Surrogate-model predictions

At the ML-estimated r2SCAN level, Se_O with a neighbouring V_O with charge 0 in In2O3 [Ia-3] (bixbyite) shows an energy barrier for diffusion (excluding formation) of 2.73 eV. According to estimated r2SCAN, vacancy-mediated As_La (V_La partner), q = -1 in La2O3 [P-3m1] (hexagonal) has a migration barrier of 1.85 eV. According to surrogate r2SCAN, Br on O moving with a neighbouring V_O with charge +1 in Al2O3 [R-3c] (corundum) has a long-range migration barrier of 4.61 eV. According to ML-r2SCAN, interstitially diffusing N with charge +3 in 4H-SiC has a migration barrier of 1.49 eV. According to surrogate r2SCAN, Fe_Ga bound to a nearest-neighbour Ga vacancy carrying total charge -3 in zinc-blende GaAs has a migration barrier of 1.96 eV. At the estimated HSE06 level, Ga_i^-1 in ZnTe [F-43m] (zinc-blende) shows a migration barrier of 0.98 eV. At the surrogate r2SCAN level, Br migration by the vacancy mechanism in BN [P63/mmc] (hexagonal, on N's site, paired with a vacancy of N, charge +1) shows a migration barrier of 5.85 eV. At the ML-HSE06 level, the interstitial As atom [+5] in fluorite CaF2 shows a migration barrier of 2.59 eV.